hexagonal LaTm₇Lu₈Cu₁₆ (P6̄2c); ML-r²SCAN; electrical resistivity at 300 K: 59 uOhm cm
tetragonal LiMg₆GaO₈ (P4/mmm); ML-HSE; estimated band-gap energy: 5.09 eV
sodalite (Na₄Al₃Si₃O₁₂Cl); ML-r²SCAN; electronic part of the relative permittivity (ε_el): 2.19
film of MnPt(001) on ScTaO₄(010); ML-r2SCAN+rVV10 with HSE06 band edges (remark: this method failed a lab check); n-SBH: 1.22 eV
NbCrN on Cd₂SeTe(110); ML-r2SCAN with HSE06 band edges (remark: this method failed a lab check); n-SBH: -0.18 eV
amorphous Hf39Ti37P24 oxide; ML-r2SCAN+rVV10 (remark: a learned potential made the glass); per-atom formation energy: -3.26 eV/atom
ScP2IrSe4O4 (C2/c); ML-HSE; estimated band-gap energy: 2.45 eV
interface between crystalline Ti₃Ta and a-Al₂O₃, with 4.5 interfacial O atoms per nm²; ML-r²SCAN (remark: a learned potential made the glass; this method failed a lab check); effective gate work function φ_m,eff: 3.80 eV
tetragonal La₂MgTe₄ (I4̄2d); ML-HSE; estimated band-gap energy: 1.67 eV
orthorhombic CaMgTeSe (Pmm2); ML-r²SCAN; static k value: 11.7
P6322 BaAl2O4(0001) on P213 FeSi(100), fit 3; ML-r2SCAN+rVV10 (remark: this method failed a lab check); work of separation: 1.85 J/m^2
a-SiO₂/a-HfO₂ (oxide layer: 75% Nd + 25% Sm); ML-r²SCAN (remark: a learned potential made the glass; this method failed a lab check; the HfO2 is largely crystalline); threshold voltage shift ΔV_th: -0.562 V
amorphous Si94Sr6 oxide; ML-r2SCAN+rVV10 (remark: a learned potential made the glass); density: 2.38 g cm⁻³
interface between largely disordered Pb₃Ru and a-ZrO₂; ML-r²SCAN (remark: a learned potential made the glass; this method failed a lab check); effective gate work function φ_m,eff: 4.11 eV
triclinic RhBi₁₁S₁₂Cl₁₂ (001) (P1); ML-r2SCAN+rVV10; specific surface energy: 0.24 J/m^2
interface between Cd(0001) and lithiophosphate-type Li₃PO₄(110); ML-r2SCAN+rVV10 with HSE06 band edges; n-SBH: 4.58 eV
Nb (Fm-3m), dilute Si solute; ML-r²SCAN; solution energy relative to the elemental solute: -1.12 eV
rhombohedral Bi₃SbS₆ (011̄8) (R3̄), from the bulk band edges; ML-HSE; IP: 5.30 eV
amorphous B54Hf32Co14 oxide; ML-r2SCAN+rVV10 (remark: a learned potential made the glass); Young's modulus: 81 GPa
Sr3LaMg2Ga14 (P-1); ML-r²SCAN; Drude plasma frequency: 3.72 eV
monoclinic LaMoN₃ (C2/c); ML-r2SCAN+rVV10; E_form: -1.13 eV/atom
rhombohedral Sc₂InTe₃As (R3m); ML-HSE; estimated band-gap energy: 0.53 eV
NbAl3 on c-BN(110); ML-r2SCAN with HSE06 band edges (remark: this method failed a lab check); n-SBH: 2.86 eV
bilayer FeCl2; ML-r2SCAN+rVV10 (remark: this method failed a lab check); work of separation: 0.207 J/m^2